# Learned estimates of DFT results

According to ML-r2SCAN+rVV10, CoPdP4 (space group #14) has an estimated electronic band gap of 0.00 eV.
According to ML-r2SCAN+rVV10 with HSE06 band edges, the Pd(111)/1L-h-BN contact (remark: this method failed a lab check) has an n-type barrier height of 3.26 eV.